ML estimates for real and hypothetical materials (not simulated directly):

- V3FeZn2 (space group P-3m1), (10-11) surface plane: ML-r2SCAN+rVV10 work function 4.0 eV
- PbTiO3/PbTi0.5Sn0.5O3 interface, (001) orientation, at the in-plane lattice constant of PbZr0.25Ge0.75O3: an ML model of a dielectric-dependent hybrid+SOC (remark: this method failed a lab check) electron barrier from the first layer into the second 0.6 eV
- ScSe/ZnO(000-1) metal-semiconductor junction: ML-r²SCAN interface energy -3.9 J/m²
- β-Ga2O3/β-Al0.75In0.5Ga0.75O3 on β-Al0.75Ga1.25O3(010): an ML model of a dielectric-dependent hybrid+SOC (remark: this method failed a lab check) electron barrier from the first layer into the second -0.1 eV
- OSbAs (space group P4/nmm), point defect V_As^0, As-rich regime: ML-r²SCAN defect formation energy 0.6 eV
- Ba2Hg3CaTe6 (space group C2/m): ML-HSE electronic permittivity 7.3
- a-ZrO2 with a Mg3Re overlayer: ML-r²SCAN (remark: a learned potential made the glass; this method failed a lab check) effective work function 3.5 eV
- TiTe2/ML PtSe2 junction: ML-r2SCAN+rVV10 unrelaxed work of separation 0.3 J/m²